Values estimated by a neural network for possibly hypothetical materials (not calculations):

ML-r2SCAN+rVV10 run on bixbyite-type Sc2O3(110)/Pt(111) interface (remark: this method failed a lab check) finished: metal–substrate work of adhesion W_a (not exceeding 2σ_metal) = 1.4 J m-2
ML-r2SCAN+rVV10 run on MoSi-terminated W5Si3-type Mo5Si3(110)/In(101) interface (remark: this method failed a lab check) finished: metal–substrate work of adhesion W_a (not exceeding 2σ_metal) = 1.0 J m-2
ML-r2SCAN+rVV10 run on Sb(0001) on Ti2N(110) (anti-rutile structure) (remark: this method failed a lab check) finished: metal–substrate work of adhesion W_a (not exceeding 2σ_metal) = 0.7 J m-2
ML-r2SCAN+rVV10 run on Hf(0001) on SrF2(110) (fluorite structure) (remark: this method failed a lab check) finished: metal–substrate work of adhesion W_a (not exceeding 2σ_metal) = 0.8 J m-2
ML-r2SCAN+rVV10 run on valentinite-type Sb2O3(100)/In(101) interface (remark: this method failed a lab check) finished: metal–substrate work of adhesion W_a (not exceeding 2σ_metal) = 0.31 J m-2
ML-r2SCAN+rVV10 run on lithiophosphate-type Li3PO4(010)/Os(0001) interface (remark: this method failed a lab check) finished: metal–substrate work of adhesion W_a (not exceeding 2σ_metal) = 0.7 J m-2
ML-r2SCAN+rVV10 run on ruthenium diboride-type RuB2(110)/Co(0001) interface (remark: this method failed a lab check) finished: metal–substrate work of adhesion W_a (not exceeding 2σ_metal) = 4.4 J m-2
ML-r2SCAN+rVV10 run on FeB-type TiSi(210)/Ce(111) interface (remark: this method failed a lab check) finished: metal–substrate work of adhesion W_a (not exceeding 2σ_metal) = 2.7 J m-2
ML-r2SCAN+rVV10 run on Hf(0001) on BeAl2O4(100) (olivine structure) (remark: this method failed a lab check) finished: metal–substrate work of adhesion W_a (not exceeding 2σ_metal) = 2.2 J m-2
ML-r2SCAN+rVV10 run on Ti-terminated Mn5Si3-type Ti5Si3(10−11)/Au(001) interface (remark: this method failed a lab check) finished: metal–substrate work of adhesion W_a (not exceeding 2σ_metal) = 2.8 J m-2
ML-r2SCAN+rVV10 run on fluorite-type CaF2(110)/Cu(001) interface (remark: this method failed a lab check) finished: metal–substrate work of adhesion W_a (not exceeding 2σ_metal) = 0.5 J m-2
ML-r2SCAN+rVV10 run on Sr(001) on Pt2Si(100) (ThH2 structure) (remark: this method failed a lab check) finished: metal–substrate work of adhesion W_a (not exceeding 2σ_metal) = 0.9 J m-2
ML-r2SCAN+rVV10 run on Nb-terminated aluminium diboride-type NbB2(0001)/Pt3Sn(111) interface (remark: this method failed a lab check) finished: metal–substrate work of adhesion W_a (not exceeding 2σ_metal) = 3.4 J m-2
ML-r2SCAN+rVV10 run on zircon-type YPO4(100)/Al3Sc(111) interface (remark: this method failed a lab check) finished: metal–substrate work of adhesion W_a (not exceeding 2σ_metal) = 0.7 J m-2
ML-r2SCAN+rVV10 run on ThH2-type Pt2Si(112)/Nb(110) interface (remark: this method failed a lab check) finished: metal–substrate work of adhesion W_a (not exceeding 2σ_metal) = 4.3 J m-2
ML-r2SCAN+rVV10 run on M′-fergusonite-type YTaO4(−111)/Ca(111) interface (remark: this method failed a lab check) finished: metal–substrate work of adhesion W_a (not exceeding 2σ_metal) = 1.0 J m-2
ML-r2SCAN+rVV10 run on rock salt-type NaF(110)/Ni(001) interface (remark: this method failed a lab check) finished: metal–substrate work of adhesion W_a (not exceeding 2σ_metal) = 0.8 J m-2
ML-r2SCAN+rVV10 run on Os(0001) on SrO-ended SrTiO3(001) (cubic perovskite structure) (remark: this method failed a lab check) finished: metal–substrate work of adhesion W_a (not exceeding 2σ_metal) = 0.9 J m-2
ML-r2SCAN+rVV10 run on C(111) (diamond type)/Zn(0001) interface (remark: this method failed a lab check) finished: metal–substrate work of adhesion W_a (not exceeding 2σ_metal) = 0.6 J m-2
ML-r2SCAN+rVV10 run on SiC(110) (zinc blende type)/Ir(111) interface (remark: this method failed a lab check) finished: metal–substrate work of adhesion W_a (not exceeding 2σ_metal) = 4.0 J m-2
ML-r2SCAN+rVV10 run on scheelite-type HfGeO4(001)/TiN(001) interface (remark: this method failed a lab check) finished: metal–substrate work of adhesion W_a (not exceeding 2σ_metal) = 1.1 J m-2
ML-r2SCAN+rVV10 run on rock salt-type TiN(001)/Au(111) interface (remark: this method failed a lab check) finished: metal–substrate work of adhesion W_a (not exceeding 2σ_metal) = 1.7 J m-2
ML-r2SCAN+rVV10 run on Pd(111) on TiB(210) (FeB structure) (remark: this method failed a lab check) finished: metal–substrate work of adhesion W_a (not exceeding 2σ_metal) = 3.7 J m-2
ML-r2SCAN+rVV10 run on MnP-type NiGe(210)/Cu3Au(111) interface (remark: this method failed a lab check) finished: metal–substrate work of adhesion W_a (not exceeding 2σ_metal) = 2.4 J m-2
ML-r2SCAN+rVV10 run on W-terminated CuAl2-type W2B(001)/Sn(100) interface (remark: this method failed a lab check) finished: metal–substrate work of adhesion W_a (not exceeding 2σ_metal) = 1.2 J m-2
ML-r2SCAN+rVV10 run on Sn-terminated orthorhombic perovskite-type CaSnO3(010)/Zn(0001) interface (remark: this method failed a lab check) finished: metal–substrate work of adhesion W_a (not exceeding 2σ_metal) = 1.1 J m-2
ML-r2SCAN+rVV10 run on TiO2(110) (brookite type)/Os(0001) interface (remark: this method failed a lab check) finished: metal–substrate work of adhesion W_a (not exceeding 2σ_metal) = 1.3 J m-2
ML-r2SCAN+rVV10 run on Ni(111) on LaGaO3(120) (orthorhombic perovskite structure) (remark: this method failed a lab check) finished: metal–substrate work of adhesion W_a (not exceeding 2σ_metal) = 1.5 J m-2
ML-r2SCAN+rVV10 run on CoAl(110) on PtCoO2(01−12) (delafossite structure) (remark: this method failed a lab check) finished: metal–substrate work of adhesion W_a (not exceeding 2σ_metal) = 2.8 J m-2
ML-r2SCAN+rVV10 run on cubic perovskite-type KMgF3(110)/Os(0001) interface (remark: this method failed a lab check) finished: metal–substrate work of adhesion W_a (not exceeding 2σ_metal) = 0.6 J m-2
ML-r2SCAN+rVV10 run on MgB-terminated aluminium diboride-type MgB2(10−14)/Ag(111) interface (remark: this method failed a lab check) finished: metal–substrate work of adhesion W_a (not exceeding 2σ_metal) = 1.9 J m-2
ML-r2SCAN+rVV10 run on Re(0001) on ZrN(001) (rock salt structure) (remark: this method failed a lab check) finished: metal–substrate work of adhesion W_a (not exceeding 2σ_metal) = 3.2 J m-2